Surrogate-model predictions

Q: What does estimated HSE06 give for one Ta atom in place of a host Zr atom as a nearest neighbour of Ni at an interstitial site in monoclinic ZrO2?
A: The binding energy (positive if they attract) (Ta_Zr(0) + Ni_i(-1) → Ta_Zr–Ni_i(-1)) is 0.49 eV.

Q: What does estimated HSE06 give for Ga on Cd's site next to Hf on Cd's site in zinc-blende CdTe in F-43m?
A: The binding energy when E_F lies at mid-gap is -0.44 eV.

Q: What does estimated r2SCAN give for Br migration by the interstitial mechanism in YF3 in Pnma (orthorhombic, charge +1)?
A: The hopping barrier for long-range diffusion is 0.92 eV.

Task: estimate the ML-estimated HSE06 result for the nearest-neighbour pair of the Sc vacancy and the Li interstitial in cubic Sc2O3 in Ia-3 (remark: shallow levels aren't counted).
Answer: E_C − ε(+1/-2) 4.27 eV

Q: What does estimated HSE06 give for a complex of N occupying one O site and Mo occupying one Ga site at nearest-neighbour separation in monoclinic Ga2O3 (remark: shallow levels aren't counted)?
A: The +2/+1 ionization level above the VBM is 2.23 eV.

Q: What does ML-predicted HSE06 give for a complex of the Ga_Al substitutional defect and one Lu atom in place of a host Al atom at nearest-neighbour separation in α-Al2O3?
A: The binding energy (positive if they attract) (Fermi level at the valence band's top) is -0.09 eV.

Q: What does ML-estimated HSE06 give for interstitial C next to interstitial Cr in Si-I (remark: shallow levels aren't counted)?
A: The transition level above valence band (+1/0) is 0.25 eV.

Q: What does ML-estimated HSE06 give for W on the Be sublattice immediately neighbouring the O monovacancy in wurtzite BeO?
A: The Fermi-level-dependent binding energy at the conduction band's bottom is 1.17 eV.

Task: estimate the ML-HSE06 result for a nearest-neighbor pair of yttrium replacing a hafnium atom and substitutional copper on the hafnium sublattice in hafnon, HfSiO4.
Answer: binding energy with the Fermi level at the valence band's top 0.56 eV

Task: estimate the ML-estimated HSE06 result for As substituting for Zn in the first coordination shell of the Ni_i defect in zinc-blende ZnSe (remark: shallow levels aren't counted).
Answer: 0/-1 level below the conduction band minimum 0.73 eV

Q: What does ML-predicted HSE06 give for manganese substituting for hafnium next to zirconium replacing a hafnium atom in Hf0.5Zr0.5O2 in hafnia's polar orthorhombic form, with Hf and Zr in alternate (001) planes?
A: The defect-pair binding energy for Mn_Hf(+2) + Zr_Hf(0) → Mn_Hf–Zr_Hf(+2) is 0.07 eV.

Task: estimate the ML-HSE06 result for Te on C's site next to interstitial Cu in cubic diamond (C).
Answer: stabilization energy of the pair in Te_C(0) + Cu_i(-1) → Te_C–Cu_i(-1) 1.67 eV